Values estimated by a neural network for real and hypothetical materials (not calculations).

We ran ML-r²SCAN+rVV10 on the (31-2) surface of BiCdAsS in C2/m and found that its ionization energy is 4.82 eV.
We ran ML-r²SCAN+rVV10 on the (221) surface of Mg3SbP in Pm-3m and found that its ionization energy is 4.26 eV.
We ran ML-DFT (r2SCAN) on the hexagonal Si3N4 (0001) surface in P63/m, #176 and found that its ionization energy is 5.83 eV.
We ran ML-DFT (r2SCAN) on the (110) surface of Na2MnI4 in Pbam and found that its ionization energy is 5.81 eV.
When the triclinic CsK2LiSi3Ge3B5 (1-10) surface in P-1, #2 is calculated with ML-DFT (r2SCAN), the ionization energy is 2.81 eV.
When the rhombohedral Lu3AlO6 (21-34) surface in R-3, #148 is calculated with ML-DFT (r2SCAN), the ionization energy is 4.83 eV.
When the trigonal Fr2LiGaF6 (10-11) surface in P-3m1, #164 is calculated with ML-DFT (r2SCAN), the ionization energy is 7.10 eV.
When the (010) surface of Bi4Sb2O9 in Pbam is calculated with ML-DFT (r2SCAN), the ionization energy is 5.20 eV.
We ran ML-r²SCAN+rVV10 on the (001) facet of monoclinic NaTi(SiO3)(PO4) in P21, #4 and found that its ionization energy is 7.24 eV.
When the trigonal Sb2Sn2Te5 (0001) surface in P-3m1, #164 is calculated with ML-r²SCAN+D4, the ionization energy is 4.89 eV.
We ran ML-DFT (r2SCAN) on the tetragonal BaAgCuSiS4 (100) surface in I-4, #82 and found that its ionization energy is 4.96 eV.
We ran ML-r²SCAN+U on the (120) surface of RbVO3 in Pbcm and found that its ionization energy is 7.04 eV.
When the rhombohedral LiLaO2 (10-14) surface in R-3m, #166 is calculated with ML-DFT (r2SCAN), the ionization energy is 4.32 eV.
When the (210) surface of LiAsTeO6 in P42nm is calculated with ML-DFT (r2SCAN), the ionization energy is 7.56 eV.
When the monoclinic Mg3In6Ga3Sb2As9 (110) surface in C2, #5 is calculated with ML-r²SCAN+rVV10, the ionization energy is 5.08 eV.
We ran ML-DFT (r2SCAN) on the (221) surface of NaLa4GaO8 in Cmmm and found that its ionization energy is 5.24 eV.
We ran ML-r²SCAN+U+rVV10 on the triclinic CuMoO4 (111) surface in P-1, #2 and found that its ionization energy is 7.51 eV.
We ran ML-r²SCAN+rVV10 on the (0001) surface of PbGeTe3 in R-3 and found that its ionization energy is 5.30 eV.
We ran ML-DFT (r2SCAN) on the (001) surface of Sr3Al2N4 in Pnna and found that its ionization energy is 2.19 eV.
When the monoclinic SrAgBr2Cl (001) surface in P21/m, #11 is calculated with ML-r²SCAN+rVV10, the ionization energy is 6.63 eV.
We ran ML-r²SCAN+rVV10 on the (100) surface of C12H8CdN10S2 in Aea2 and found that its ionization energy is 5.84 eV.
When the tetragonal V7SbO20 (001) surface in P4/n, #85 is calculated with ML-DFT (r2SCAN), the ionization energy is 8.24 eV.
When the monoclinic ordered MgSn0.5Si0.5N2 (11-3) surface in Pc, #7 is calculated with ML-r²SCAN+rVV10, the ionization energy is 4.70 eV.
When the orthorhombic BaSiTeSe2 (101) surface in Pnma, #62 is calculated with ML-DFT (r2SCAN), the ionization energy is 4.97 eV.
When the monoclinic Sc11Zn2Ag3Te4S16 (10-3) surface in P21, #4 is calculated with ML-DFT (r2SCAN), the ionization energy is 5.55 eV.
We ran ML-DFT (r2SCAN) on the trigonal Ca3Ga3Ge2TaO14 (10-10) surface in P321, #150 and found that its ionization energy is 6.90 eV.
When the monoclinic Zn3Se2S (010) surface in Cc, #9 is calculated with ML-r²SCAN+rVV10, the ionization energy is 6.09 eV.
When the orthorhombic Zn2Be3Te5 (100) surface in Cmc21, #36 is calculated with ML-DFT (r2SCAN), the ionization energy is 5.57 eV.
We ran ML-DFT (r2SCAN) on the cubic TlLa3O6 (111) surface in Ia-3, #206 and found that its ionization energy is 5.26 eV.
When the tetragonal ordered SrTe0.2S0.8 (120) surface in I4/m, #87 is calculated with ML-DFT (r2SCAN), the ionization energy is 4.52 eV.
When the tetragonal RbAuS2 (110) surface in P4/mbm, #127 is calculated with ML-DFT (r2SCAN), the ionization energy is 3.60 eV.
We ran ML-DFT (r2SCAN) on the triclinic Na5GeBr4 (101) surface in P-1, #2 and found that its ionization energy is 4.02 eV.